Task: estimate the ML-r²SCAN+rVV10 result for Pd(001) on NiSi(011) (MnP structure) (remark: this method failed a lab check).
Answer: work of separation 4.16 J/m²